{"compound": "(Al2O3)0.342(MgO)0.456(SiO2)0.201 glass", "method": "ML-hybrid DFT (HSE06)", "remark": "a learned potential made the glass", "estimated bandgap with tail states [eV]": 5.05}
{"compound": "AlxGa1−xSb (x = 0.875)/GaSb interface, pseudomorphic on Si0.21875Ge0.78125(001)", "method": "ML-HSE06 with spin–orbit coupling", "remark": "this method failed a lab check", "electron barrier from Al0.875Ga0.125Sb into GaSb [eV]": 0.24}
{"compound": "Ti4WCo8Si16O51", "space_group": "#1", "method": "ML-r2SCAN+U+rVV10", "estimated band gap [eV]": 1.93}
{"compound": "Na2Ge3P3", "space_group": "#12", "system": "Ge_Na–Na_Ge double antisite, charge: 0", "method": "ML-DFT (r2SCAN)", "energy cost of swapping two nearby atoms [eV]": 1.97}
{"compound": "Mo2B/4H-SiC(0001) Schottky junction", "method": "ML-DFT (r2SCAN)", "interfacial energy σ [J/m2]": 2.50}
{"compound": "Ga8As15Sb9Se68 glass", "method": "ML-r2SCAN+D3", "remark": "a learned potential made the glass", "formation energy [eV per atom]": -0.14}
{"compound": "InMn5Ba2", "space_group": "#63", "method": "ML-DFT (r2SCAN)", "formation energy [eV per atom]": 0.03}
{"compound": "Bi3AsTe6", "space_group": "P21/m", "system": "Pb on Bi's site", "method": "ML-r2SCAN+rVV10 with HSE06 band edges", "remark": "further charges may be stable", "(+1/0) CTL above the VBM [eV]": 0.10}